Rough figures, taken from calculations and perturbed at random.

For a complex of a silicon substitutional on aluminum and an oxygen vacancy defect in rhombohedral LaAlO3 (No. 167), the approximate r2SCAN meta-GGA (+2/+3) level relative to the valence band maximum is 2.22 eV.
This section concerns trigonal Ag2BaS2(0001) covered by hexagonal CdSe(0001)A, whose valence band discontinuity ΔEv (positive if higher in CdSe) in approximate r2SCAN+rVV10 with HSE06 band edges is about 0.2 eV.
The approximate HSE06 + spin-orbit coupling conduction band discontinuity ΔEc (positive if higher in In0.375Ga0.625As) for the InP0.8125As0.1875/Ga0.625In0.375As heterojunction, strained to InP (001) is about -0.2 eV.
For reference, the approximate r2SCAN meta-GGA segregation energy from bulk Si for O as an interstitial at the interface of Ge on Si(111) (1.95×10¹⁴ per cm²) is about 0.0 eV.
If approximate dielectric-dependent hybrid + spin-orbit coupling is used for the β-Al1.25In0.5Ga0.25O3/β-Ga2O3 heterojunction, strained to β-Al1.25In0.5Ga0.25O3 (001), the resulting conduction band discontinuity ΔEc (positive if higher in β-Ga2O3) is about -0.42 eV.
In approximate r2SCAN+rVV10 with HSE06 band edges, the valence band discontinuity ΔEv (positive if higher in PtTeSe) associated with a bilayer with CdPSe3 on top of PtTeSe (remark: this method failed a lab check: barrier for holes) is 0.85 eV.
Within approximate r2SCAN+rVV10 with HSE06 band edges, the conduction band discontinuity ΔEc (positive if higher in Y2MoO6) for C2/c Y2MoO6(100) on P42/nmc HfO2(100) comes to -1.83 eV.
For a complex of a carbon substitutional on silicon and a gallium substitutional on silicon in zincblende Si0.5Ge0.5 (ordered arrangement of the alloy atoms) (remark: C_Si–Ga_Si(-1) can rearrange into a lower defect), we find the approximate r2SCAN meta-GGA lowest energy found at a separation of 5.55 Å relative to the nearest-neighbor pair (charge state -1) to be 0.27 eV.
Method: approximate r2SCAN (VASP, unrelaxed, k points: 2, spin: False); property: electron SBH shift; structure: the P_Si defect at film site 2 of Si/a-Co0.50Si0.50 interface sample 1 (coordination environment: 4 Co, 2 Si); value: -0.17 eV.
Evaluating the conduction band discontinuity ΔEc (positive if higher in β-Al0.25In0.25Ga1.5O3) for β-Al0.5Ga1.5O3/β-Al0.25In0.25Ga1.5O3 on β-Ga2O3(−201) with approximate dielectric-dependent hybrid + spin-orbit coupling gives -0.03 eV.
Within the approximate r2SCAN meta-GGA approximation, the E(As site, 8th atomic layer of GaAs) − E(main interface site) for interfacial As-site O in the Al0.25Ga0.75As/GaAs(001) heterostructure (1.56 × 10¹⁴ atoms per square centimeter) takes the value about 0.55 eV.
For phosphorus in rhodium at 800 K, the ΔG_seg (bulk → GB) at the approximate r2SCAN meta-GGA level of theory is -1.39 eV.
